Estimated by a model fitted to DFT

film of P6_3/mmc Zr2InN (0001) on C2/c Nb2O5 (100) | estimated r²SCAN+rVV10 (remark: this method failed a lab check: work of separation) | W_sep 4.35 J m⁻²
film of P6_3/mmc Ti2InN (10-10) on F-43m ScPdSb (110) | estimated r²SCAN+rVV10 (remark: this method failed a lab check: work of separation) | W_sep 1.36 J m⁻²
Pb(111) on WSi-ended W5Si3(110) (W5Si3 structure) | estimated r²SCAN+rVV10 (remark: this method has passed no lab check, and failed one on pairs that react) | W_sep 2.12 J m⁻²
film of I4/mmm Gd2BiO2 (101) on P6_3mc CdSe (11-20) | estimated r²SCAN+rVV10 (remark: this method failed a lab check: work of separation) | W_sep 0.53 J m⁻²
Fm-3m BaS(100) on R-3m Th3N4(0001) | estimated r²SCAN+rVV10 | W_sep 0.7 J m⁻²
film of Pnma NdRhO3 (011) on Pnma Mg2SiO4 (100) | estimated r²SCAN+rVV10 | W_sep 2.06 J m⁻²
Fm-3m HfO2(110) on Fd-3m Ge(110) | estimated r²SCAN+rVV10 | W_sep 1.17 J m⁻²
film of P6/mmm LaGa2 (0001) on P6_3/mmc Hf2S (0001) | estimated r²SCAN+rVV10 | W_sep 3.19 J m⁻²
film of Pa-3 MgSe2 (110) on P2/c InTaO4 (110) | estimated r²SCAN+rVV10 | W_sep 1.08 J m⁻²
film of Pnma MoGe2 (001) on Pn-3m SiC2N4 (110) | estimated r²SCAN+rVV10 (remark: this method failed a lab check: work of separation) | W_sep 0.77 J m⁻²
Pt3Sn (111)/MgWO4 (010) | estimated r²SCAN+rVV10 (remark: this method failed a lab check: a work of adhesion's change between two substrates) | W_sep 0.66 J m⁻²
Pm-3m LaSn3(100) on I41/amd Mo2N(001) | estimated r²SCAN+rVV10 | W_sep 2.17 J m⁻²
Pm-3m BaZrO3(100) on Amm2 KNbO3(100) | estimated r²SCAN+rVV10 | W_sep 1.04 J m⁻²
Sr (001)/4H-type SiC (10−10) | estimated r²SCAN+rVV10 (remark: this method failed its lab check) | W_sep 2.22 J m⁻²
film of F-43m ZnS (100) on Fm-3m K2SiF6 (110) | estimated r²SCAN+rVV10 | W_sep 0.32 J m⁻²
film of P2_12_12_1 BeO2H2 (001) on I-42d CuPN2 (101) | estimated r²SCAN+rVV10 | W_sep 1.06 J m⁻²
Im-3m W(110) on Pnma GdScO3(001) | estimated r²SCAN+rVV10 (remark: this method failed a lab check: work of separation) | W_sep 2.67 J m⁻²
film of Pm-3m YAg (100) on Pnma BaBr2 (100) | estimated r²SCAN+rVV10 (remark: this method failed a lab check: work of separation) | W_sep 0.69 J m⁻²
V (110)/YTaO4 (010) | estimated r²SCAN+rVV10 (remark: this method failed a lab check: a work of adhesion's change between two substrates) | W_sep 2.1 J m⁻²
I4/mcm V5Si3(101) on I4/mmm MoSi2(101) | estimated r²SCAN+rVV10 | W_sep 3.99 J m⁻²
film of Fm-3m Pd (111) on P-4m2 AlGaAs2 (100) [zincblende (110)] | estimated r²SCAN+rVV10 (remark: this method failed a lab check: work of separation) | W_sep 2.5 J m⁻²
Cmcm Zr3AlN(021) on P4/mmm TaRu(110) | estimated r²SCAN+rVV10 | W_sep 4.43 J m⁻²
film of Pm-3m TiRe (110) on P6_3/mmc TiSe (10-10) | estimated r²SCAN+rVV10 | W_sep 3.06 J m⁻²
film of P-6m2 ZrTe (10-10) on Fm-3m NaCl (110) | estimated r²SCAN+rVV10 (remark: this method failed a lab check: work of separation) | W_sep 0.27 J m⁻²